Machine-learning estimates, not calculations

Formula  Theory  Remark  Interfacial work of separation [J m⁻²]
MoO2(100) [P42/mnm] on a Hf3AlN(001) [Cmcm] substrate  estimated r2SCAN+rVV10  -  3.2
SrHg(100) [Pm-3m] on a Pd3Sn(100) [Pm-3m] substrate  estimated r2SCAN+rVV10  -  2.83
Fe(110) [Im-3m] on a Mg2SiO4(100) [Pnma] substrate  estimated r2SCAN+rVV10  this method failed a lab check: work of separation  0.88
ThN(111) [Fm-3m] on a Cu(111) [Fm-3m] substrate  estimated r2SCAN+rVV10  -  3.26
ZrAl3(001) [I4/mmm] on a Cu3TaSe4(100) [P-43m] substrate  estimated r2SCAN+rVV10  this method failed a lab check: work of separation  1.31
PtCoO2(0001) [R-3m] on a CaMgC2O6(10-11) [R-3] substrate  estimated r2SCAN+rVV10  this method failed a lab check: work of separation  1.19
Pt(111) [Fm-3m] on an Ir(110) [Fm-3m] substrate  estimated r2SCAN+rVV10  -  4.53
NbSb2(10-1) [C2/m] on a BaHI(001) [P4/nmm] substrate  estimated r2SCAN+rVV10  this method failed a lab check: work of separation  0.29
NiSb(10-11) [P63/mmc] on an YGe(010) [Cmcm] substrate  estimated r2SCAN+rVV10  -  2.58
Al2O3(100) [C2/m] on a BaCu2O2(101) [I41/amd] substrate  estimated r2SCAN+rVV10  -  0.49
LaSn3(100) [Pm-3m] on an Ag3PS4(100) [Pmn21] substrate  estimated r2SCAN+rVV10  this method failed a lab check: work of separation  1.31
Ti2GaC(0001) [P63/mmc] on a BaTiO3(11-20) [R3m] substrate  estimated r2SCAN+rVV10  this method failed a lab check: work of separation  2.62
PdCu3(100) [Pm-3m] on a Nb3Si2(110) [P4/mbm] substrate  estimated r2SCAN+rVV10  -  3.88
Pm-3m LaSn3(100) on Fm-3m LuS(100)  estimated r2SCAN+rVV10  -  1.38
Pd2B(010) [Pnnm] on a CsPbF3(100) [Pm-3m] substrate  estimated r2SCAN+rVV10  this method failed a lab check: work of separation  0.83
YAg(111) [Pm-3m] on a LaNi2(111) [Fd-3m] substrate  estimated r2SCAN+rVV10  -  2.66